These calculated values have been blurred a little, so none is exact.

Checked the approximate DFT (r2SCAN) diffusion activation energy Q for v_Mo-mediated Ti_Mo diffusion in bcc Mo (Im3̄m) and got 4.9 eV.
As for vacancy-mediated vanadium diffusion on the nickel sublattice in fcc Ni (Fm3̄m), the diffusion activation energy Q with approximate DFT (r2SCAN) comes out at about 2.4 eV.
For the diffusion activation energy Q of v_Nb-mediated Ta_Nb diffusion in bcc Nb (Im3̄m), approximate DFT (r2SCAN) yields about 3.10 eV.
In approximate DFT (r2SCAN), the diffusion activation energy Q associated with v_Cu-mediated Zr_Cu diffusion in fcc Cu (Fm3̄m) is 1.8 eV.
The value we adopt for the approximate DFT (r2SCAN) diffusion activation energy Q of v_Ru-mediated Ti_Ru diffusion in hcp Ru (P6₃/mmc) is 5.1 eV.
For the diffusion activation energy Q of v_Pt-mediated Ti_Pt diffusion in fcc Pt (Fm3̄m) (remark: The lowest form has the vacancy as far from the guest as the definition allows, so they may repel, and be kept together only by the definition), approximate DFT (r2SCAN) yields about 1.70 eV.
With approximate DFT (r2SCAN), the diffusion activation energy Q for v_Ru-mediated Sn_Ru diffusion in hcp Ru (P6₃/mmc) is about 5.06 eV.
